Throughout this document, values are a machine-learned model's estimates of what the named functional would produce, not calculations or measurements. Some random noise has been added.

Method: ML-predicted HSE06; property: total binding energy (fully separated minus clustered, neutral charge states throughout); structure: a cluster of one P and three Zn substituted next to a vacancy in germanium; value: about 3.9 eV.
The ML-predicted HSE06 capture energy (drop in energy on adding one neutral interstitial to the neutral cluster) for an extra Li atom between lattice sites bound to a complex of one vacancy and one Mg on adjoining lattice sites in silicon is 1.5 eV.
Based on ML-predicted HSE06, the binding energy (separated minus paired, all defects neutral) for one Sn atom in place of a host Si atom paired with the vanadium-on-Ge substitution at nearest-neighbour distance in SiGe, ordered as zinc blende (the real alloy is random) is estimated at about 0.6 eV.
The value we adopt for the ML-predicted HSE06 binding energy (neutral pair relative to its separate neutral parts, positive if bound) of the first-neighbour pair formed by one C atom in an interstitial position and Ru at an interstitial site in Ge is about 1.74 eV.
[ML-predicted HSE06] The neutral complex binding energy for the 1NN complex of the Na-on-Ge substitution with Ba at a site normally held by Si in SiGe, ordered as zinc blende (the real alloy is random) is 3.2 eV.
The neutral-pair binding energy (positive when the pair is more stable than its separate neutral parts) that ML-predicted HSE06 assigns to a defect pair in silicon with a single Cl interstitial next to the Cl_i defect is 0.2 eV.
[ML-predicted HSE06] The incremental binding energy (separate cluster and interstitial minus the combined complex, all neutral) for Si containing the B interstitial attached to the vacancy-centred Al3V cluster is about 5.0 eV.
Within ML-predicted HSE06, the capture energy (drop in energy on adding one neutral interstitial to the neutral cluster) for germanium containing an extra O atom between lattice sites attached to the dopant-decorated vacancy In2V comes to about 2.0 eV.
Next is the vacancy-dopant cluster CAlV in silicon, where ML-predicted HSE06 puts the vacancy-dopant cluster binding energy (amount by which the neutral cluster lies below all its isolated neutral parts) at 2.0 eV.
For Si (Fd-3m) with an interstitial Sc atom sitting right next to substitutional Ti (remark: all defects neutral), ML-predicted HSE06 gives the pair binding energy as about 1.7 eV.
